V2NbSb2Se4 (space group P4/mmm) was studied in ML-r²SCAN+rVV10, where its plasma energy ħω_p equals 2.4 eV.

SnMg4Sc3 (space group Cm) was studied in ML-DFT-r2SCAN, where its plasma energy ħω_p equals 2.6 eV.

Within ML-DFT-r2SCAN, Rh7Ru2Fe2Ga5Ca (space group P1) is found to have a plasma energy ħω_p of 2.5 eV.

PdIr2Co (space group R3m) was studied in ML-DFT-r2SCAN, where its plasma energy ħω_p equals 6.3 eV.

Within ML-DFT-r2SCAN, Zn5AuAg4 (space group P4/mmm) is found to have a plasma energy ħω_p of 8.6 eV.

Within ML-DFT-r2SCAN, La5Y3 (space group C2/m) is found to have a plasma energy ħω_p of 2.4 eV.

Within ML-DFT-r2SCAN, Pt4Zn2P3 (space group I-4m2) is found to have a plasma energy ħω_p of 3.4 eV.

BiZr2 (space group I4/mmm) was studied in ML-DFT-r2SCAN, where its plasma energy ħω_p equals 3.4 eV.

GaRuDy4 (space group C2/c) was studied in ML-DFT-r2SCAN, where its plasma energy ħω_p equals 2.1 eV.

Within ML-DFT-r2SCAN, BeBaSi (space group P4/nmm) is found to have a plasma energy ħω_p of 1.8 eV.

Within ML-DFT-r2SCAN, V2Cr2Al (space group P3) is found to have a plasma energy ħω_p of 2.1 eV.

BeCuSe2 (space group P2/m) was studied in ML-DFT-r2SCAN, where its plasma energy ħω_p equals 3.1 eV.

Within ML-r²SCAN+rVV10, La2GeSb (space group Cmcm) is found to have a plasma energy ħω_p of 2.2 eV.

Within ML-DFT-r2SCAN, CaY8Ag2AsAu8 (space group R3m) is found to have a plasma energy ħω_p of 2.9 eV.

K6GdIn5NiAg6 (space group Immm) was studied in ML-DFT-r2SCAN, where its plasma energy ħω_p equals 2.5 eV.

Within ML-DFT-r2SCAN, Zn21Si7IrPt6Rh29 (space group R-3m) is found to have a plasma energy ħω_p of 4.1 eV.

Within ML-DFT-r2SCAN, BaCaF (space group P4/nmm) is found to have a plasma energy ħω_p of 1.9 eV.

Within ML-r²SCAN+rVV10, Y6CTe2 (space group P2_1/c) is found to have a plasma energy ħω_p of 1.5 eV.

Within ML-DFT-r2SCAN, IrRu2W (space group Amm2) is found to have a plasma energy ħω_p of 5.1 eV.

V2ZnC (space group P63/mmc) was studied in ML-DFT-r2SCAN, where its plasma energy ħω_p equals 2.2 eV.

Pt4Sc3Y2 (space group P2_1/c) was studied in ML-DFT-r2SCAN, where its plasma energy ħω_p equals 2.0 eV.

CoNb2B2 (space group Immm) was studied in ML-DFT-r2SCAN, where its plasma energy ħω_p equals 3.7 eV.

Ge5Mn6Al (space group Cmmm) was studied in ML-DFT-r2SCAN, where its plasma energy ħω_p equals 3.1 eV.

Rh3Sm2SeS (space group Pm) was studied in ML-DFT-r2SCAN, where its plasma energy ħω_p equals 2.6 eV.